Approximate values from a learned model for materials that may not exist (not simulated directly)

Q: What does ML-r²SCAN with HSE06 band edges give for N on Se's site in Ag2Ga2Se3S (C2) (remark: further charges may be stable)?
A: The transition level below conduction band (0/-1) is 1.43 eV.

Task: estimate the ML-DFT-HSE06 result for an Al-on-N substitution (Al_N) in tetragonal Mg2B24N (P-4n2, no. 118) (remark: further charges may be stable).
Answer: transition level below conduction band (0/-1) 1.09 eV

Task: estimate the ML-DFT-HSE06 result for a Li-on-Ca substitution (Li_Ca) in orthorhombic HgCa2Te2Se (Cmc2_1, no. 36) (remark: further charges may be stable).
Answer: transition level below conduction band (0/-1) 1.64 eV

Task: estimate the ML-r²SCAN with HSE06 band edges result for a F-on-O substitution (F_O) in melilite-type Ba2ZnGe2O7 (remark: further charges may be stable).
Answer: transition level below conduction band (0/-1) 1.43 eV

Q: What does ML-DFT-HSE06 give for a Hf interstitial (Hf_i) in triclinic samarium hafnium oxide Sm4Hf3O12 (P-1, no. 2) (remark: further charges may be stable; 4f levels left out)?
A: The transition level below conduction band (0/-1) is 0.63 eV.

Task: estimate the ML-DFT-HSE06 result for Li on Be's site in BeHg7Te8 (F-43m) (remark: further charges may be stable).
Answer: transition level below conduction band (0/-1) 0.47 eV

Q: What does ML-r²SCAN with HSE06 band edges give for a Cl-on-S substitution (Cl_S) in tetragonal magnesium tungsten sulfide MgWS4 (P4/nbm, no. 125) (remark: further charges may be stable)?
A: The transition level below conduction band (0/-1) is 0.01 eV.

Q: What does ML-DFT-HSE06 give for a Pb-on-Bi substitution (Pb_Bi) in monoclinic Ca6Bi2AsP (P2_1/c, no. 14) (remark: further charges may be stable)?
A: The transition level below conduction band (0/-1) is 0.88 eV.

Q: What does ML-r²SCAN+rVV10 with HSE06 band edges give for a Mn-on-Mg substitution (Mn_Mg) in tetragonal magnesium mercury cadmium telluride MgHg2CdTe4 (I-42m, no. 121) (remark: further charges may be stable)?
A: The transition level below conduction band (0/-1) is 0.01 eV.

Q: What does ML-DFT-HSE06 give for F on O's site in Sr2GeO4 (Pnma) (remark: further charges may be stable)?
A: The transition level below conduction band (0/-1) is 1.32 eV.

Task: estimate the ML-DFT-HSE06 result for a Mg-on-Ga substitution (Mg_Ga) in monoclinic BaGa2Ge2O8 (P2_1/c, no. 14) (remark: further charges may be stable).
Answer: transition level below conduction band (0/-1) 3.79 eV

Q: What does ML-r²SCAN with HSE06 band edges give for an I interstitial (I_i) in orthorhombic Ho3Te4I (Cmcm, no. 63) (remark: further charges may be stable; 4f levels left out)?
A: The transition level below conduction band (0/-1) is 0.77 eV.

Task: estimate the ML-r²SCAN with HSE06 band edges result for a Pt-on-Nb substitution (Pt_Nb) in monoclinic calcium aluminum niobium oxide CaAlNbO5 (C2/c, no. 15) (remark: further charges may be stable).
Answer: transition level below conduction band (0/-1) 3.26 eV

Q: What does ML-r²SCAN with HSE06 band edges give for a P-on-Se substitution (P_Se) in monoclinic lithium copper selenide Li2Cu4Se3 (C2/m, no. 12) (remark: further charges may be stable)?
A: The transition level below conduction band (0/-1) is 0.75 eV.

Q: What does ML-DFT-HSE06 give for an As-on-Te substitution (As_Te) in tetragonal Ga2SiTe (I-42d, no. 122) (remark: further charges may be stable)?
A: The transition level below conduction band (0/-1) is 1.49 eV.

Q: What does ML-DFT-HSE06 give for Se vacancy in Si2SnMoSe4S2 (P-1) (remark: further charges may be stable)?
A: The transition level below conduction band (0/-1) is 0.40 eV.

Q: What does ML-r²SCAN with HSE06 band edges give for a Se-on-Br substitution (Se_Br) in orthorhombic lithium magnesium bromide Li2MgBr4 (Cmmm, no. 65) (remark: further charges may be stable)?
A: The transition level below conduction band (0/-1) is 3.94 eV.

Q: What does ML-DFT-HSE06 give for O vacancy in Na4HfZrTi4O14 (Cm) (remark: further charges may be stable)?
A: The transition level below conduction band (0/-1) is 0.19 eV.

Task: estimate the ML-r²SCAN+rVV10 with HSE06 band edges result for a W-on-Sb substitution (W_Sb) in tetragonal aluminum bismuth antimonide Al2BiSb (I-42d, no. 122) (remark: further charges may be stable).
Answer: transition level below conduction band (0/-1) 0.93 eV

Task: estimate the ML-DD-RSH-CAM result for Se vacancy in CaY2HfSe6 (Fdd2) (remark: further charges may be stable).
Answer: transition level below conduction band (0/-1) 0.01 eV

Task: estimate the ML-DD-RSH-CAM result for a Ge-on-P substitution (Ge_P) in monoclinic zinc diphosphide (P2_1/c, no. 14) (remark: further charges may be stable).
Answer: transition level below conduction band (0/-1) 0.71 eV

Task: estimate the ML-r²SCAN with HSE06 band edges result for a Ti-on-Al substitution (Ti_Al) in orthorhombic strontium dialuminate (Pmn2_1, no. 31) (remark: further charges may be stable).
Answer: transition level below conduction band (0/-1) 0.05 eV

Task: estimate the ML-r²SCAN with HSE06 band edges result for an O interstitial (O_i) in orthorhombic rubidium cadmium oxide Rb2CdO2 (Pbcn, no. 60) (remark: further charges may be stable).
Answer: transition level below conduction band (0/-1) 0.75 eV

Q: What does ML-DFT-HSE06 give for an As antisite on the Ga site (As_Ga) in rhombohedral In6Ga3As11P2 (R-3c, no. 167) (remark: further charges may be stable)?
A: The transition level below conduction band (0/-1) is 0.01 eV.